ML estimates for known or invented materials (not first-principles results):

When Cu3VSe4 (space group I-42m) is calculated with ML-HSE06, the estimated VBM–CBM gap is 1.0 eV.
When CoCu3 (space group Pmmm) is calculated with ML-HSE06, the estimated VBM–CBM gap is 0.0 eV.
When Li3BrCl2 (space group Fm-3m) is calculated with ML-HSE06, the estimated VBM–CBM gap is 6.9 eV.
When Sc3GaO6 (space group P21/c) is calculated with ML-HSE06, the estimated VBM–CBM gap is 6.1 eV.
We ran ML-HSE06 on AgIn(SO4)2 (space group P-3) and found that its estimated VBM–CBM gap is 4.9 eV.
We ran ML-DD-RSH-CAM with spin-orbit coupling on HfMgBe9N8 (space group P-1) and found that its estimated VBM–CBM gap is 4.4 eV.
We ran ML-HSE06 on K3TaHgCl10 (space group Cmm2) and found that its estimated VBM–CBM gap is 3.1 eV.
When Cs3Sr3PaRe2Mo3O23 (space group Cc) is calculated with ML-HSE06, the estimated VBM–CBM gap is 4.1 eV.
We ran ML-HSE06 on CaNi2Fe(AsO4)3 (space group Imma) and found that its estimated VBM–CBM gap is 3.4 eV.
When CuCrVSe4 (space group Imma) is calculated with ML-HSE06, the estimated VBM–CBM gap is 0.0 eV.
We ran ML-HSE06 on Ta2TeMg3 (space group P-6m2) and found that its estimated VBM–CBM gap is 0.0 eV.
When RaSrBiI (space group R3m) is calculated with ML-HSE06, the estimated VBM–CBM gap is 1.5 eV.
When RbHoS2 (space group R-3m) is calculated with ML-DD-RSH-CAM with spin-orbit coupling (remark: 4f levels left out), the estimated VBM–CBM gap is 4.0 eV.
We ran ML-HSE06 on Fr3CaGe2F9 (space group Pmc21) and found that its estimated VBM–CBM gap is 5.4 eV.
When Be14SiTe16 (space group P-4) is calculated with ML-HSE06, the estimated VBM–CBM gap is 1.7 eV.
When Ca7MgZn8O16 (space group P1) is calculated with ML-evGW0, the estimated VBM–CBM gap is 4.5 eV.
When Sc3TaO7 (space group Cmcm) is calculated with ML-HSE06, the estimated VBM–CBM gap is 4.8 eV.
When BeSiPd3C4 (space group R3m) is calculated with ML-HSE06, the estimated VBM–CBM gap is 0.0 eV.
When SrAlBrCl4 (space group C2/m) is calculated with ML-HSE06, the estimated VBM–CBM gap is 5.9 eV.
When Rb7Al(BF4)Br7 (space group R3m) is calculated with ML-HSE06, the estimated VBM–CBM gap is 4.9 eV.
When CoSnNbO6 (space group P42nm) is calculated with ML-HSE06, the estimated VBM–CBM gap is 3.1 eV.
We ran ML-HSE06 on BaCu4P10 (space group R3m) and found that its estimated VBM–CBM gap is 0.9 eV.
We ran ML-HSE06 on Cs2CrTe2 (space group Immm) and found that its estimated VBM–CBM gap is 1.9 eV.
We ran ML-HSE06 on Ba4CeTiO8 (space group Cmmm) and found that its estimated VBM–CBM gap is 4.0 eV.